These calculated values have been blurred a little, so none is exact.

The approximate r²SCAN number for the activation energy for diffusion of diffusion of the Re_Rh-V_Rh complex in fcc Rh is about 4.4 eV.
Within approximate r²SCAN, the activation energy for diffusion for diffusion of the Ni_Ag-V_Ag complex in fcc Ag comes to about 1.7 eV.
Next is diffusion of the Cu_Rh-V_Rh complex in fcc Rh, where approximate r²SCAN puts the activation energy for diffusion at 3.48 eV.
The predicted activation energy for diffusion for diffusion of the Mn_Ir-V_Ir complex in fcc Ir, using approximate r²SCAN, is about 3.89 eV.
We consider diffusion of the Ni_Pt-V_Pt complex in fcc Pt, for which the approximate r²SCAN activation energy for diffusion is 1.6 eV.
If you need the activation energy for diffusion for Zn migration by the vacancy mechanism in W (Im-3m, bcc, on W's site, paired with a vacancy of W), approximate r²SCAN gives about 5.6 eV.
The activation energy for diffusion that approximate r²SCAN assigns to Sn migration by the vacancy mechanism in Ag (Fm-3m, fcc, on Ag's site, paired with a vacancy of Ag) is 1.6 eV.
Property: activation energy for diffusion; system: Ga migration by the vacancy mechanism in Ni (Fm-3m, fcc, on Ni's site, paired with a vacancy of Ni); approximate r²SCAN value: about 2.5 eV.
Modelling Nb migration by the vacancy mechanism in Rh (Fm-3m, fcc, on Rh's site, paired with a vacancy of Rh) with approximate r²SCAN, one finds that the activation energy for diffusion is 3.80 eV.
Using approximate r²SCAN, we find that the activation energy for diffusion for diffusion of the Cr_Cu-V_Cu complex in fcc Cu is 2.10 eV.
Density functional theory with approximate r²SCAN puts the activation energy for diffusion for diffusion of the Ni_Rh-V_Rh complex in fcc Rh at about 4.2 eV.
If you need the activation energy for diffusion for diffusion of the Cu_Ta-V_Ta complex in bcc Ta, approximate r²SCAN gives about 4.44 eV.
Next is diffusion of the Al_Ir-V_Ir complex in fcc Ir, where approximate r²SCAN puts the activation energy for diffusion at about 4.74 eV.
Note on diffusion of the Al_Ru-V_Ru complex in hcp Ru: activation energy for diffusion with approximate r²SCAN is 3.7 eV.
The approximate r²SCAN value of the activation energy for diffusion for diffusion of the Sn_Pt-V_Pt complex in fcc Pt is about 0.92 eV.
Note that the approximate r²SCAN activation energy for diffusion for diffusion of the Al_Nb-V_Nb complex in bcc Nb is 3.34 eV.
Approximate r²SCAN activation energy for diffusion for diffusion of the Zn_Cu-V_Cu complex in fcc Cu: 2.4 eV.
[approximate r²SCAN] The activation energy for diffusion for diffusion of the W_Rh-V_Rh complex in fcc Rh is about 4.57 eV.
